Tl on top of 4H-SiC(0001) by ML-DFT (r2SCAN) => interfacial energy γ 2.22 J/m^2
film of hexagonal Pd2Ge(10-11) on monoclinic BiScO3(010) by ML-r2SCAN+rVV10 (remark: this method failed a lab check) => work of separation (WoS) 1.21 J/m^2
YSc3Ru8Au4O24 in P-1 by ML-DFT (r2SCAN) => average linear thermal expansivity at T = 300 K 4.8 ppm/K
BaTa2O6 (barium metatantalate) in C2/c, P dopant on an O site by ML-hybrid DFT (HSE06) (remark: further charges may be stable) => acceptor level (0/-) above E_v 3.12 eV
interface of AlAs with ZnSe1−xTex (x = 0.1875) grown on GaAs(001) by ML-HSE06 + spin-orbit coupling (remark: this method failed a lab check) => band offset VBM(first layer) − VBM(second layer) 0.08 eV
PtK4Rb4 in I4/m by ML-DFT (r2SCAN) => plasma energy ħω_p 2.50 eV
(Tc,Sr)O_x-inserted amorphous SiO2/HfO2 (inserted cations: 75% Tc, 25% Sr) by ML-DFT (r2SCAN) (remark: a learned potential made the glass; this method failed a lab check; the HfO2 is largely crystalline) => V_t shift -0.530 V
Ba3Sr2CaS6 in C2/m, (001) surface, from the bulk band edges by ML-r2SCAN+rVV10 => VBM depth below vacuum 3.83 eV